Estimated by a model fitted to DFT

Task: estimate the ML-estimated r2SCAN+rVV10 result for P63/mmc MoS2(0001) with a P63/mmc SrCuAs(0001) overlayer.
Answer: work of separation W_sep 0.85 J/m^2

Q: What does ML-estimated r2SCAN+rVV10 give for the interface between NiAl(110) and C(0001) (graphite type) (remark: this method failed its lab check)?
A: The work of separation W_sep is 0.27 J/m^2.

Task: estimate the ML-estimated r2SCAN+rVV10 result for Pt3Sn(111) on MoN-ended MoN(11−20) (δ-MoN structure) (remark: this method has passed no lab check, and failed one on pairs that react).
Answer: work of separation W_sep 2.9 J/m^2

Task: estimate the ML-estimated r2SCAN+rVV10 result for Fm-3m PbS(100) with a Fm-3m Al(100) overlayer (remark: this method failed a lab check: work of separation).
Answer: work of separation W_sep 0.79 J/m^2

Q: What does ML-estimated r2SCAN+rVV10 give for Cmcm Nb2B3(010) on Pnnm Zr2Se(100)?
A: The work of separation W_sep is 2.59 J/m^2.

Q: What does ML-estimated r2SCAN+rVV10 give for F-43m InSb(111)A on Pnma PbBr2(001)?
A: The work of separation W_sep is 0.36 J/m^2.

Q: What does ML-estimated r2SCAN+rVV10 give for Pm-3m NbIr3(110) on Pnma SrSnO3(010) (remark: this method failed a lab check: work of separation)?
A: The work of separation W_sep is 3.03 J/m^2.

Task: estimate the ML-estimated r2SCAN+rVV10 result for R-3m CuRhO2(01-12) with a Pm-3n V3Sn(100) overlayer (remark: this method failed a lab check: work of separation).
Answer: work of separation W_sep 3.14 J/m^2

Task: estimate the ML-estimated r2SCAN+rVV10 result for Im-3m Ta(110) with a Fm-3m Cu(110) overlayer.
Answer: work of separation W_sep 3.84 J/m^2

Task: estimate the ML-estimated r2SCAN+rVV10 result for Pm-3m HoMg(110) on P63/mmc Mg(10-10).
Answer: work of separation W_sep 1.65 J/m^2

Q: What does ML-estimated r2SCAN+rVV10 give for R-3m Bi2Te3(0001) on R-3m Ba3As2O8(0001)?
A: The work of separation W_sep is 0.24 J/m^2.

Q: What does ML-estimated r2SCAN+rVV10 give for the interface between Ta(110) and SiO2(110) (rutile type) (remark: this method failed a lab check: a work of adhesion's change between two substrates)?
A: The work of separation W_sep is 1.72 J/m^2.